formula & symmetry & theory & result \\
\hline
Fr2NaGdCl6 & #225 & ML-r²SCAN+rVV10 & bulk modulus 24 GPa \\
Co15ZnTe32(112) surface & #5 & ML-DFT (r2SCAN) & surface energy 0.5 J/m2 \\